{"formula": "RbK2Br3", "sg": "P-3m1", "xc": "ML-r²SCAN+rVV10 shifted to the HSE06 gap", "real part of the complex refractive index at 589 nm": 1.6}
{"formula": "Na2Sc9CoAg2Br24", "sg": "P21", "xc": "ML-r²SCAN+rVV10 shifted to the HSE06 gap", "real part of the complex refractive index at 589 nm": 2.1}
{"formula": "In₂BeGeN₄", "sg": "#82", "xc": "ML-r²SCAN+rVV10 shifted to the HSE06 gap", "real part of the complex refractive index at 589 nm": 2.6}
{"formula": "La2MoO6", "sg": "I-42m", "xc": "ML-r²SCAN shifted to the HSE06 gap", "real part of the complex refractive index at 589 nm": 2.0}
{"formula": "Mg3NiO4", "sg": "P-1", "xc": "ML-r²SCAN+U shifted to the HSE06 gap", "real part of the complex refractive index at 589 nm": 1.8}
{"formula": "W₁₂Po₂Se₁₁S₁₁", "sg": "#8", "xc": "ML-r²SCAN shifted to the HSE06 gap", "real part of the complex refractive index at 589 nm": 4.2}
{"formula": "Na3Cs3W2O6F6", "sg": "P21", "xc": "ML-r²SCAN shifted to the HSE06 gap", "real part of the complex refractive index at 589 nm": 1.7}
{"formula": "Mo₂I₃O₉", "sg": "#2", "xc": "ML-r²SCAN shifted to the HSE06 gap", "real part of the complex refractive index at 589 nm": 2.4}
{"formula": "Cs₂GeTe₄", "sg": "#12", "xc": "ML-r²SCAN+rVV10 shifted to the HSE06 gap", "real part of the complex refractive index at 589 nm": 3.1}
{"formula": "Ga₂SSe₂", "sg": "#109", "xc": "ML-r²SCAN shifted to the HSE06 gap + spin-orbit coupling", "real part of the complex refractive index at 589 nm": 2.5}
{"formula": "B10H9BrCuPS", "sg": "P-1", "xc": "ML-r²SCAN+rVV10 shifted to the HSE06 gap", "real part of the complex refractive index at 589 nm": 2.0}
{"formula": "PtCa₆O₈", "sg": "#225", "xc": "ML-r²SCAN shifted to the HSE06 gap", "real part of the complex refractive index at 589 nm": 1.9}
{"formula": "AgBiTe2", "sg": "P3m1", "xc": "ML-r²SCAN+rVV10 shifted to the HSE06 gap", "real part of the complex refractive index at 589 nm": 5.6}
{"formula": "Li4Cl3Br", "sg": "Pmn21", "xc": "ML-r²SCAN shifted to the HSE06 gap + spin-orbit coupling", "real part of the complex refractive index at 589 nm": 1.7}
{"formula": "Ag2Ge3Br8", "sg": "C2/m", "xc": "ML-r²SCAN+rVV10 shifted to the HSE06 gap", "real part of the complex refractive index at 589 nm": 2.5}
{"formula": "Ac₂CeK₃Se₆", "sg": "#12", "xc": "ML-r²SCAN+rVV10 shifted to the HSE06 gap", "real part of the complex refractive index at 589 nm": 2.1}
{"formula": "Re₂Ho₅O₁₂", "sg": "#12", "xc": "ML-r²SCAN+rVV10 shifted to the HSE06 gap", "real part of the complex refractive index at 589 nm": 2.2}
{"formula": "dolomite-type BaSnB₂O₆", "xc": "ML-r²SCAN shifted to the HSE06 gap", "real part of the complex refractive index at 589 nm": 1.7}
{"formula": "Pb6As6S17", "sg": "P21212", "xc": "ML-r²SCAN shifted to the HSE06 gap", "real part of the complex refractive index at 589 nm": 3.2}
{"formula": "Tb2S3", "sg": "Pnma", "xc": "ML-r²SCAN shifted to the HSE06 gap", "real part of the complex refractive index at 589 nm": 2.9}
{"formula": "CeK₂Cl₆", "sg": "#12", "xc": "ML-r²SCAN+rVV10 shifted to the HSE06 gap", "real part of the complex refractive index at 589 nm": 1.8}
{"formula": "AgNa₃Br₄", "sg": "#221", "xc": "ML-r²SCAN+rVV10 shifted to the HSE06 gap", "real part of the complex refractive index at 589 nm": 1.9}
{"formula": "Sr₃O₄", "sg": "#141", "xc": "ML-r²SCAN+U shifted to the HSE06 gap", "real part of the complex refractive index at 589 nm": 1.8}
{"formula": "K3YPu2Se6", "sg": "C2/m", "xc": "ML-r²SCAN+rVV10 shifted to the HSE06 gap", "real part of the complex refractive index at 589 nm": 2.4}
{"formula": "TcK₂Br₄Cl₂", "sg": "#12", "xc": "ML-r²SCAN+rVV10 shifted to the HSE06 gap", "real part of the complex refractive index at 589 nm": 2.1}
{"formula": "InAgMgSe₂S", "sg": "#63", "xc": "ML-r²SCAN shifted to the HSE06 gap", "real part of the complex refractive index at 589 nm": 2.9}
{"formula": "SrMg₂As₂", "sg": "#156", "xc": "ML-r²SCAN shifted to the HSE06 gap", "real part of the complex refractive index at 589 nm": 3.2}
{"formula": "KAuO2", "sg": "Cmcm", "xc": "ML-r²SCAN shifted to the HSE06 gap", "real part of the complex refractive index at 589 nm": 2.0}
{"formula": "CaCd(OH)2Br2", "sg": "P3m1", "xc": "ML-r²SCAN+rVV10 shifted to the HSE06 gap", "real part of the complex refractive index at 589 nm": 1.9}
{"formula": "ScCaTlF₆", "sg": "#149", "xc": "ML-r²SCAN shifted to the HSE06 gap + spin-orbit coupling", "real part of the complex refractive index at 589 nm": 1.5}
{"formula": "In₃BiNa₄S₈", "sg": "#166", "xc": "ML-r²SCAN shifted to the HSE06 gap", "real part of the complex refractive index at 589 nm": 2.7}
{"formula": "CaB₂C₄", "sg": "#38", "xc": "ML-r²SCAN shifted to the HSE06 gap", "real part of the complex refractive index at 589 nm": 3.2}